{"formula": "C16H14V2O3S2", "sg": "P-1, No. 2", "xc": "ML-r2SCAN+rVV10", "effective hole mass [m0]": 15.9}
{"formula": "Ce(001)/KBr(001) (rock salt type) interface", "xc": "ML-r2SCAN+rVV10", "remark": "this method failed a lab check", "ideal work of separation [J/m2]": 0.37}
{"formula": "Er3Si5/6H-SiC(000-1) Schottky contact", "xc": "ML-r2SCAN meta-GGA", "interface energy per unit area [J/m2]": 1.38}
{"formula": "CuAlAs4", "sg": "P4_1, No. 76", "xc": "ML-r2SCAN+rVV10", "remark": "without LO-TO splitting", "maximum zone-center phonon frequency (no LO-TO splitting) [cm^-1]": 354}
{"formula": "monolayer WSi2N4 on Sc(10-10)", "xc": "ML-r2SCAN+rVV10 with HSE06 band edges", "remark": "this method failed a lab check", "electron injection barrier [eV]": 0.10}
{"formula": "Ra2SnTe4", "sg": "C2/m, No. 12", "case": "neutral tellurium vacancy, at the Te-rich extreme", "xc": "ML-r2SCAN meta-GGA", "energy of formation [eV]": 0.88}
{"formula": "SrZn3O4", "sg": "Cmc2_1, No. 36", "xc": "ML-r2SCAN+rVV10", "formation energy [eV atom⁻¹]": -1.99}
{"formula": "CuSbSe", "sg": "Pmn2_1, No. 31", "xc": "ML-HSE06 hybrid DFT", "estimated bandgap energy [eV]": 0.00}
{"formula": "Bi2Ge2O7", "sg": "C2/m, No. 12", "case": "(001)-oriented surface, from the bulk band edges", "xc": "ML-HSE06 hybrid DFT", "IP [eV]": 5.06}
{"formula": "Ta5Al9Ni12PtSe6", "sg": "P-62m, No. 189", "xc": "ML-r2SCAN+rVV10", "intraband plasma frequency [eV]": 1.96}
{"formula": "Fe/β-Ga2O3(100) Schottky contact", "xc": "ML-r2SCAN meta-GGA", "interface energy per unit area [J/m2]": 3.57}
{"formula": "NaMg5NiScO8", "sg": "P4/mmm, No. 123", "xc": "ML-r2SCAN+U", "formation energy [eV atom⁻¹]": -2.82}
{"formula": "RbSeO", "sg": "I-42d, No. 122", "case": "(100)-oriented surface", "xc": "ML-r2SCAN meta-GGA", "surface energy per unit area [J/m2]": 0.17}
{"formula": "ErAlGeIr2", "sg": "R-3, No. 148", "xc": "ML-r2SCAN meta-GGA", "incompressibility [GPa]": 163}
{"formula": "ZrO(OH)2", "sg": "P2_1/c, No. 14", "xc": "ML-r2SCAN meta-GGA", "formation energy [eV atom⁻¹]": -2.38}
{"formula": "La2Y2Rh3", "sg": "I2_13, No. 199", "xc": "ML-r2SCAN meta-GGA", "estimated bandgap energy [eV]": 0.00}
{"formula": "MgO/Sc2O3-doped Ta2O5 glass (9.5 mol% MgO and 8.6 mol% Sc2O3)", "xc": "ML-r2SCAN+rVV10", "remark": "a learned potential made the glass", "elastic modulus [GPa]": 95}
{"formula": "NaTlBr4", "sg": "Cmcm, No. 63", "xc": "ML-r2SCAN+rVV10", "modulus of rigidity [GPa]": 5.8}
{"formula": "ScIn2Bi3O6", "sg": "P21/m", "xc": "ML-r2SCAN+rVV10", "formation energy [eV atom⁻¹]": -1.81}
{"formula": "Ca2ZnN2", "sg": "I4/mmm, No. 139", "case": "interstitial nitrogen", "xc": "ML-HSE06 hybrid DFT", "remark": "further charges may be stable", "(+/0) thermodynamic transition level above the valence band edge [eV]": 0.45}
{"formula": "YMo2N5", "sg": "Cmm2, No. 35", "xc": "ML-r2SCAN meta-GGA", "modulus of rigidity [GPa]": 66}
{"formula": "SrZn2SnSe4", "sg": "P4/mmm", "xc": "ML-r2SCAN meta-GGA", "incompressibility [GPa]": 51.4}
{"formula": "GeS2 (germanium disulfide)", "sg": "Fdd2, No. 43", "case": "substitutional gallium on the germanium site, in the growth regime where the defect forms most readily", "xc": "ML-r2SCAN+rVV10 with HSE06 band edges", "remark": "further charges may be stable", "formation energy with the Fermi level at midgap [eV]": 0.38}
{"formula": "ZrVCSe2", "sg": "P3m1, No. 156", "xc": "ML-r2SCAN+rVV10", "estimated bandgap energy [eV]": 0.00}
{"formula": "rhombohedral Ca2PI(0001)/orthorhombic Y3TaO7(110) interface", "xc": "ML-r2SCAN+rVV10 with HSE06 band edges", "VBM of Ca2PI relative to Y3TaO7 [eV]": 2.21}
{"formula": "CsGeS", "sg": "P213", "case": "temperature: 300", "xc": "ML-r2SCAN+rVV10", "isotopically pure average lattice thermal conductivity at room temperature (r2SCAN, BTE) [W/(m·K)]": 0.39}
{"formula": "Pd3Re in contact with a-HfO2", "xc": "ML-r2SCAN meta-GGA", "remark": "a learned potential made the glass; this method failed a lab check", "effective work function [eV]": 4.55}
{"formula": "ZnSiP2 (zinc silicon phosphide)", "sg": "I-42d, No. 122", "xc": "ML-r2SCAN meta-GGA", "effective mass of electrons [m0]": 0.37}
{"formula": "BeCdHgTePdO8", "sg": "P2_1, No. 4", "xc": "ML-r2SCAN meta-GGA", "isotopically pure average lattice thermal conductivity at room temperature (r2SCAN, BTE) [W/(m·K)]": 3.3}
{"formula": "Al3Zn6Ni4Sn3Sb18", "sg": "I4mm, No. 107", "xc": "ML-r2SCAN meta-GGA", "formation energy [eV atom⁻¹]": -0.09}
{"formula": "Ag", "sg": "Fm-3m", "case": "dilute W solute", "xc": "ML-r2SCAN meta-GGA", "solution energy relative to the elemental solute [eV]": 3.40}
{"formula": "InCr3Se3", "sg": "P6_3/m, No. 176", "case": "chromium vacancy hopping, ion charge: 2, path: the easiest", "xc": "ML-r2SCAN on a learned potential's paths", "migration energy ΔE_m [eV]": 1.10}